Estimated by a model fitted to DFT

1. P4̄2₁c Pd₄Se(001) grown on Pm3̄m YbIn(100): ML-predicted r2SCAN+rVV10 work of separation 3.8 J m-2
2. P4/nmm SnO(001) grown on P4̄3m Cu₃VSe₄(100): ML-predicted r2SCAN+rVV10 work of separation 0.66 J m-2
3. Imma BaAg₂(112) grown on P2₁/m MoTe₂(001): ML-predicted r2SCAN+rVV10 work of separation 0.97 J m-2
4. Im-3m V(100) on P-3m1 Ti2O(10-10): ML-predicted r2SCAN+rVV10 work of separation 4.53 J m-2
5. R-3m Sb(01-15) on Fddd TiGe2(010): ML-predicted r2SCAN+rVV10 work of separation 1.14 J m-2
6. P6₃mc CdBr₂(0001) [4H polytype] grown on P4̄m2 AlInAs₂(100) [zincblende (110)]: ML-predicted r2SCAN+rVV10 work of separation 0.18 J m-2
7. Fm3̄m Co₂MnSi(110) grown on Fd3̄m Si(110): ML-predicted r2SCAN+rVV10 (remark: this method failed a lab check: work of separation) work of separation 3.58 J m-2
8. Pnma CaTiO₃(100) grown on Fm3̄m LaN(100): ML-predicted r2SCAN+rVV10 work of separation 1.01 J m-2
9. P4/mmm FePt(001) grown on C2/c CaGa₄O₇(110): ML-predicted r2SCAN+rVV10 (remark: this method failed a lab check: work of separation) work of separation 2.03 J m-2
10. Fm3̄m ThO₂(110) grown on I4₁/amd BaCu₂O₂(001): ML-predicted r2SCAN+rVV10 work of separation 1.28 J m-2
11. P6̄m2 WN(101̄2) grown on F4̄3m GaAs(100): ML-predicted r2SCAN+rVV10 (remark: this method failed a lab check: work of separation) work of separation 3.16 J m-2
12. P21212 Pd7Se4(110) on Pnma CoB(001): ML-predicted r2SCAN+rVV10 work of separation 3.15 J m-2
13. Fm-3m LaMg3(111) on P3112 V6C5(0001): ML-predicted r2SCAN+rVV10 work of separation 3.29 J m-2
14. P6/mmm BaAg₅(101̄0) grown on P6/mmm LaGa₂(0001): ML-predicted r2SCAN+rVV10 work of separation 1.91 J m-2
15. I4₁/amd Sn(100) grown on I4̄ ZnIn₂Se₄(001): ML-predicted r2SCAN+rVV10 (remark: this method failed a lab check: work of separation) work of separation 0.81 J m-2
16. Im-3m Na(110) on Fm-3m Ag(100): ML-predicted r2SCAN+rVV10 work of separation 1.17 J m-2
17. P2₁/m ZrTe₃(001) grown on R3̄m Ba₃V₂O₈(0001): ML-predicted r2SCAN+rVV10 (remark: this method failed a lab check: work of separation) work of separation 0.28 J m-2
18. Im3̄m W(110) grown on I4̄2d ZnGeAs₂(110): ML-predicted r2SCAN+rVV10 (remark: this method failed a lab check: work of separation) work of separation 2.95 J m-2
19. C2/m NbTe₂(201̄) grown on Pnma Ir₂Si(001): ML-predicted r2SCAN+rVV10 work of separation 1.23 J m-2
20. R-3m B13C2(01-12) on Pnma NaMgF3(001): ML-predicted r2SCAN+rVV10 (remark: this method failed a lab check: work of separation) work of separation 1.63 J m-2
21. Pm3̄m LaCd(110) grown on P2₁/m ZrSe₃(001): ML-predicted r2SCAN+rVV10 (remark: this method failed a lab check: work of separation) work of separation 2.05 J m-2
22. P4₂/mnm TaO₂(110) grown on P6₃/mmc Hf(0001): ML-predicted r2SCAN+rVV10 work of separation 3.63 J m-2
23. P2₁2₁2 Pd₇Se₄(100) grown on Im3̄m K(100): ML-predicted r2SCAN+rVV10 work of separation 1.5 J m-2
24. Imma Ca3GeO(110) on P63/mmc WSe2(0001): ML-predicted r2SCAN+rVV10 work of separation 0.7 J m-2
25. Ru(0001) on W2C(111) (ζ-Fe2N structure): ML-predicted r2SCAN+rVV10 (remark: this method has passed no lab check, and failed one on pairs that react) work of separation 4.53 J m-2
26. P6/mmm HfB₂(0001) grown on Pm3̄m CoAl(110): ML-predicted r2SCAN+rVV10 work of separation 4.7 J m-2
27. R3m BaTiO3(11-20) on R-3c AlF3(10-14): ML-predicted r2SCAN+rVV10 work of separation 1.49 J m-2
28. Ir(111)/rock salt-type VN(110): ML-predicted r2SCAN+rVV10 (remark: this method has passed no lab check, and failed one on pairs that react) work of separation 3.65 J m-2
29. P3̄m1 La₂O₂Se(0001) grown on I4₁/a SrMoO₄(101): ML-predicted r2SCAN+rVV10 work of separation 0.78 J m-2
30. P6/mmm VB₂(101̄2) grown on I4₁/amd Mo₂N(001): ML-predicted r2SCAN+rVV10 work of separation 4.86 J m-2
31. P6/mmm BaAg5(0001) on P42/mnm TaO2(100): ML-predicted r2SCAN+rVV10 work of separation 1.07 J m-2
32. Pnma CuSbS₂(001) grown on Cmcm CsCuO(010): ML-predicted r2SCAN+rVV10 work of separation 0.54 J m-2